Compound & Method & Valence band offset of MgCl$_2$ with respect to BaSiN$_2$ [eV] \\
\hline
MgCl$_2$(0001) (P-3m1) on BaSiN$_2$(010) (Cmce) & ML-r²SCAN+rVV10 with HSE06 band edges & -6.07 \\